Estimated by a model fitted to DFT

ML-estimated r2SCAN+rVV10 predicts that tetragonal TaRu(101) grown on L12 PaIr3(111) has a work of separation of 4.67 J/m².
ML-estimated r2SCAN+rVV10 predicts that face-centered cubic Au(111) grown on cubic Ir(110) has a work of separation of 3.28 J/m².
ML-estimated r2SCAN+rVV10 predicts that wurtzite CuI(10-10) grown on cubic SrF2(111) has a work of separation of 0.28 J/m².
ML-estimated r2SCAN+rVV10 gives Hf(0001) in contact with rock salt-type SrO(110) (remark: this method failed a lab check: a work of adhesion's change between two substrates) a work of separation of 2.33 J/m².